compound & space group & theory & remark & result \\
\hline
Li2Ba2Cl3F3 & P4_2/m & ML-HSE06 & - & estimated E_gap 7.34 eV \\
Zr3CBi & Cmcm & ML-PBEsol & - & bulk elastic modulus 130 GPa \\
Pb(001) on Sr2TiO4(001) (K2NiF4 structure) & - & ML-r²SCAN+rVV10 with HSE06 band edges & - & n-SBH 0.99 eV \\
amorphous Si48C19N22B11 at 2.613 g/cm³ & - & ML-r²SCAN+rVV10 & a learned potential made the glass & Young's modulus 207 GPa \\